Estimates for ideal, clean interfaces

Ba(110) on MgCO3(10−14) (calcite structure) / ML-estimated r2SCAN+rVV10 (remark: this method failed a lab check: a work of adhesion's change between two substrates) / reversible work per unit area to separate the interface into two free surfaces 0.69 J/m2